Machine-learning estimates, not calculations

2H-molybdenum disulphide (space group No. 194), In at the Mo position neighboring Ti at the Mo position (In_Mo–Ti_Mo) by ML-predicted HSE06 (remark: shallow levels aren't counted) => E(1-/2-) - E_VBM 0.4 eV
InGaZnO4 (space group P2/m), Ca on In's site next to Ga on Zn's site, an ordered alloy by estimated HSE06 => E_b (p-type limit, E_F = E_v, > 0 is attractive) -0.09 eV